Estimates for ideal, clean interfaces

Ti(0001)/Nb2C(01−11) (anti-CdI2 type)
functional: ML-estimated r2SCAN+rVV10
remark: this method has passed no lab check, and failed one on pairs that react
work of separation (WoS): 4.32 J m⁻²

L12 VRh3(100) deposited on cubic LaPb3(100)
functional: ML-estimated r2SCAN+rVV10
work of interfacial separation: 2.85 J m⁻²

P6/mmm TiB2(10-12) on P63/mmc MnBi(10-10)
functional: ML-estimated r2SCAN+rVV10
work of interfacial separation: 2.21 J m⁻²

hexagonal Ti2GaC(0001) deposited on cubic ZnS(100)
functional: ML-estimated r2SCAN+rVV10
remark: this method failed a lab check: work of separation
work of interfacial separation: 3.02 J m⁻²

CuPd(110) on PbF2(110) (fluorite structure)
functional: ML-estimated r2SCAN+rVV10
remark: this method failed a lab check: a work of adhesion's change between two substrates
work of separation (WoS): 0.73 J m⁻²

cubic DyH2(110) deposited on rhombohedral NdAlO3(10-11)
functional: ML-estimated r2SCAN+rVV10
remark: this method failed a lab check: work of separation
work of interfacial separation: 1.43 J m⁻²

tetragonal SnF4(001) deposited on cubic SnTe(100)
functional: ML-estimated r2SCAN+rVV10
work of interfacial separation: 0.29 J m⁻²

Pt(111) on B-ended ScB2(11−21) (aluminium diboride structure)
functional: ML-estimated r2SCAN+rVV10
remark: this method has passed no lab check, and failed one on pairs that react
work of separation (WoS): 4.99 J m⁻²

hexagonal Zn(0001) deposited on orthorhombic K2PtS2(011)
functional: ML-estimated r2SCAN+rVV10
remark: this method failed a lab check: work of separation
work of interfacial separation: 0.57 J m⁻²

cubic ZrMo2(110) deposited on orthorhombic Te2SO7(010)
functional: ML-estimated r2SCAN+rVV10
remark: this method failed a lab check: work of separation
work of interfacial separation: 1.49 J m⁻²

Fm-3m NaBr(100) on Fm-3m LiCl(100)
functional: ML-estimated r2SCAN+rVV10
work of interfacial separation: 0.2 J m⁻²

fluorite-type PtIn2(111) deposited on tetragonal CrO2(101)
functional: ML-estimated r2SCAN+rVV10
work of interfacial separation: 1.43 J m⁻²

P63/mmc MoTe2(0001) on P63/m PrBr3(10-11)
functional: ML-estimated r2SCAN+rVV10
work of interfacial separation: 0.18 J m⁻²

orthorhombic CaCl2(010) deposited on rhombohedral YOF(01-12)
functional: ML-estimated r2SCAN+rVV10
work of interfacial separation: 0.45 J m⁻²

α-MoB(001) deposited on rhombohedral RbDyS2(10-11)
functional: ML-estimated r2SCAN+rVV10
remark: this method failed a lab check: work of separation
work of interfacial separation: 0.93 J m⁻²

tetragonal SnO2(110) deposited on cubic ScNiBi(110)
functional: ML-estimated r2SCAN+rVV10
work of interfacial separation: 1.68 J m⁻²